Estimates for ideal, clean interfaces

Q: What does ML-estimated r2SCAN+rVV10 give for Pm-3m YbHg(111) on Pmmn Cu3Al(100)?
A: The work of separation per unit area is 2.26 J m-2.

Q: What does ML-estimated r2SCAN+rVV10 give for a Ni3S2 (21-31)/NbB (001) junction?
A: The work of separation per unit area is 2.52 J m-2.